Formula, Theory, Remark, Result
Nb3Ga2–CdS(10-10) interface, ML-r2SCAN with HSE06 band edges, this method failed a lab check, electron Schottky barrier 0.15 eV
amorphous Mg63La34Ti3 oxide, an ML model of a learned potential, -, ρ_mass 4.50 g/cm^3